Surrogate-model predictions for possibly hypothetical materials (not simulated directly):

We ran ML-r²SCAN+rVV10 on monoclinic bismuth cadmium oxide Bi2CdO4 in #12 and found that its mean electron effective mass is 0.48 m_e.

We ran ML-r²SCAN+rVV10 on orthorhombic rubidium cerium zinc telluride RbCeZnTe3 in #63 and found that its mean electron effective mass is 14.6 m_e.

When tetragonal K2NaTlRe2F18 in #139 is calculated with ML-r²SCAN+U, the mean electron effective mass is 13.3 m_e.

We ran ML-r²SCAN+rVV10 on C20H11F2NO2 in P-1 and found that its mean electron effective mass is 6.8 m_e.